Machine-learning estimates for possibly hypothetical materials:

When KTaO3/K0.5Ag0.5NbO3 on PbSnO3(001) is calculated with an ML model of a dielectric-dependent hybrid with spin–orbit coupling (remark: this method failed a lab check), the hole barrier from the first layer into the second is -0.3 eV.

When the interface of KNbxSb1−xO3 (x = 0.75) with PbTixGe1−xO3 (x = 0.75) (substrate: LaAl0.25Sc0.75O3(001)) is calculated with an ML model of a dielectric-dependent hybrid with spin–orbit coupling (remark: this method failed a lab check), the hole barrier from the first layer into the second is -1.1 eV.

When the interface of β-AlGaO3 with β-(InxGa1−x)2O3 (x = 0.125) (substrate: β-AlGaO3(010)) is calculated with an ML model of a dielectric-dependent hybrid with spin–orbit coupling (remark: this method failed a lab check), the hole barrier from the first layer into the second is 0.0 eV.

We ran an ML model of a dielectric-dependent hybrid with spin–orbit coupling on the interface of BiAlxSc1−xO3 (x = 0.25) with SrHfO3 (substrate: YLuO3(001)) (remark: this method failed a lab check) and found that its hole barrier from the first layer into the second is 1.2 eV.

When the interface of LaxBi1−xGaO3 (x = 0.5) with PbHfxTi1−xO3 (x = 0.25) (substrate: KTaO3(001)) is calculated with an ML model of a dielectric-dependent hybrid with spin–orbit coupling (remark: this method failed a lab check), the hole barrier from the first layer into the second is -0.3 eV.

When SrSn0.25Ti0.75O3/KTaO3 on LaAl0.75Sc0.25O3(001) is calculated with an ML model of a dielectric-dependent hybrid with spin–orbit coupling (remark: this method failed a lab check), the hole barrier from the first layer into the second is 0.2 eV.

We ran an ML model of a dielectric-dependent hybrid with spin–orbit coupling on the interface of SrZrxSn1−xO3 (x = 0.5) with KTaxNb1−xO3 (x = 0.5) (substrate: La0.5Y0.5ScO3(001)) (remark: this method failed a lab check) and found that its hole barrier from the first layer into the second is -0.6 eV.

We ran an ML model of a dielectric-dependent hybrid with spin–orbit coupling on the interface of PbSnO3 with LaScO3 (substrate: SrTiO3(001)) (remark: this method failed a lab check) and found that its hole barrier from the first layer into the second is 0.5 eV.

When the interface of KSbO3 with KTaxSb1−xO3 (x = 0.5) (substrate: NdScO3(001)) is calculated with an ML model of a dielectric-dependent hybrid with spin–orbit coupling (remark: this method failed a lab check), the hole barrier from the first layer into the second is 0.2 eV.

When the interface of BiLuO3 with BaxPb1−xZrO3 (x = 0.5) (substrate: BiLuO3(001)) is calculated with an ML model of a dielectric-dependent hybrid with spin–orbit coupling (remark: this method failed a lab check), the hole barrier from the first layer into the second is 0.4 eV.

We ran an ML model of a dielectric-dependent hybrid with spin–orbit coupling on the interface of CaHfO3 with LaxBi1−xScO3 (x = 0.5) (substrate: PbHfO3(001)) (remark: this method failed a lab check) and found that its hole barrier from the first layer into the second is -1.1 eV.

When PbTiO3/BaZrO3 on Ba0.5Pb0.5TiO3(001) is calculated with an ML model of a dielectric-dependent hybrid with spin–orbit coupling (remark: this method failed a lab check), the hole barrier from the first layer into the second is 1.4 eV.

When the interface of β-AlGaO3 with β-(InxGa1−x)2O3 (x = 0.125) (substrate: β-Al0.75Ga1.25O3(010)) is calculated with an ML model of a dielectric-dependent hybrid with spin–orbit coupling (remark: this method failed a lab check), the hole barrier from the first layer into the second is 0.0 eV.

We ran an ML model of a dielectric-dependent hybrid with spin–orbit coupling on the interface of KTaO3 with LaAlxY1−xO3 (x = 0.5) (substrate: SrZrSe3(001)) (remark: this method failed a lab check) and found that its hole barrier from the first layer into the second is 0.0 eV.

We ran an ML model of a dielectric-dependent hybrid with spin–orbit coupling on LaAl0.25Y0.75O3/LaGa0.5In0.5O3 on SrTiO3(001) (remark: this method failed a lab check) and found that its hole barrier from the first layer into the second is 0.1 eV.

When the interface of β-(InxGa1−x)2O3 (x = 0.125) with β-AlInxGa1−xO3 (x = 0.5) (substrate: β-Al1.25In0.5Ga0.25O3(010)) is calculated with an ML model of a dielectric-dependent hybrid with spin–orbit coupling (remark: this method failed a lab check), the hole barrier from the first layer into the second is 0.0 eV.

When the interface of β-Al0.25In0.5Ga1.25O3 with β-(AlxGa1−x)2O3 (x = 0.625) (substrate: β-Al0.75Ga1.25O3(010)) is calculated with an ML model of a dielectric-dependent hybrid with spin–orbit coupling (remark: this method failed a lab check), the hole barrier from the first layer into the second is 0.3 eV.

We ran an ML model of a dielectric-dependent hybrid with spin–orbit coupling on the interface of SrZrO3 with KTaO3 (substrate: SrTiO3(001)) (remark: this method failed a lab check) and found that its hole barrier from the first layer into the second is -0.1 eV.

When the interface of Sr0.5Ca0.5Zr0.75Hf0.25O3 with CaGeO3 (substrate: LaScO3(001)) is calculated with an ML model of a dielectric-dependent hybrid with spin–orbit coupling (remark: this method failed a lab check), the hole barrier from the first layer into the second is -0.5 eV.

We ran an ML model of a dielectric-dependent hybrid with spin–orbit coupling on the interface of β-(InxGa1−x)2O3 (x = 0.25) with β-(AlxGa1−x)2O3 (x = 0.25) (substrate: β-Al0.25Ga1.75O3(010)) (remark: this method failed a lab check) and found that its hole barrier from the first layer into the second is 0.0 eV.

When the interface of KTaxSb1−xO3 (x = 0.25) with PbTiO3 (substrate: PbSn0.75Ti0.25O3(001)) is calculated with an ML model of a dielectric-dependent hybrid with spin–orbit coupling (remark: this method failed a lab check), the hole barrier from the first layer into the second is -1.5 eV.

We ran an ML model of a dielectric-dependent hybrid with spin–orbit coupling on the interface of CaZrO3 with SrxPb1−xSnO3 (x = 0.5) (substrate: Ca0.5Pb0.5Sn0.5Ti0.5O3(001)) (remark: this method failed a lab check) and found that its hole barrier from the first layer into the second is -1.0 eV.

When the interface of β-AlGaO3 with β-Al0.25In0.5Ga1.25O3 (substrate: β-Al0.5Ga1.5O3(010)) is calculated with an ML model of a dielectric-dependent hybrid with spin–orbit coupling (remark: this method failed a lab check), the hole barrier from the first layer into the second is -0.2 eV.

We ran an ML model of a dielectric-dependent hybrid with spin–orbit coupling on the interface of PbHfxTi1−xO3 (x = 0.25) with SrxPb1−xZrO3 (x = 0.5) (substrate: BaTiO3(001)) (remark: this method failed a lab check) and found that its hole barrier from the first layer into the second is 0.0 eV.

When SrTiO3/LaAl0.5In0.5O3 on LaScO3(001) is calculated with an ML model of a dielectric-dependent hybrid with spin–orbit coupling (remark: this method failed a lab check), the hole barrier from the first layer into the second is 0.5 eV.

We ran an ML model of a dielectric-dependent hybrid with spin–orbit coupling on La0.5Bi0.5ScO3/KTaO3 on BaTiO3(001) (remark: this method failed a lab check) and found that its hole barrier from the first layer into the second is 1.0 eV.

When the interface of SrHfxGe1−xO3 (x = 0.5) with SrSnO3 (substrate: SrTiO3(001)) is calculated with an ML model of a dielectric-dependent hybrid with spin–orbit coupling (remark: this method failed a lab check), the hole barrier from the first layer into the second is 0.3 eV.

When LaAl0.25Y0.75O3/LaScO3 on KTaO3(001) is calculated with an ML model of a dielectric-dependent hybrid with spin–orbit coupling (remark: this method failed a lab check), the hole barrier from the first layer into the second is 0.0 eV.

We ran an ML model of a dielectric-dependent hybrid with spin–orbit coupling on SrSnO3/KTaO3 on KTa0.5Nb0.5O3(001) (remark: this method failed a lab check) and found that its hole barrier from the first layer into the second is -0.5 eV.

We ran an ML model of a dielectric-dependent hybrid with spin–orbit coupling on β-In0.5Ga1.5O3/β-Al0.75In0.25GaO3 on β-Al0.5In0.5GaO3(010) (remark: this method failed a lab check) and found that its hole barrier from the first layer into the second is 0.0 eV.

When β-Al0.75In0.5Ga0.75O3/β-Al0.25In0.25Ga1.5O3 on β-Ga2O3(−201) is calculated with an ML model of a dielectric-dependent hybrid with spin–orbit coupling (remark: this method failed a lab check), the hole barrier from the first layer into the second is 0.2 eV.

We ran an ML model of a dielectric-dependent hybrid with spin–orbit coupling on β-Al1.25Ga0.75O3/β-Al1.5In0.5O3 on β-Lu2O3(001) (remark: this method failed a lab check) and found that its hole barrier from the first layer into the second is 0.1 eV.